Surrogate-model predictions

## Hf0.5Zr0.5O2 in hafnia's polar orthorhombic form, with Hf and Zr in alternate (001) planes, complex of an Y atom occupying a Zr site and a Zr vacancy
ML-predicted HSE06 results
stabilization energy of the pair in Y_Zr(-1) + v_Zr(-2) → Y_Zr–v_Zr(-3): 0.05 eV

## θ-Al2O3, Nb substituting for Al adjacent to C on the O sublattice
estimated HSE06 results
binding energy of the pair in charge state +6: -2.73 eV

## monoclinic HfO2 [P21/c], titanium at a hafnium site next to substitutional tungsten on the hafnium sublattice
surrogate HSE06 results
binding energy (positive if they attract) (Ti_Hf(0) + W_Hf(+2) → Ti_Hf–W_Hf(+2)): 0.22 eV

## rutile GeO2, substitutional aluminum on the germanium sublattice paired with a Cu_i interstitial
ML-HSE06 results
equilibrium binding energy at the valence band's top: 1.08 eV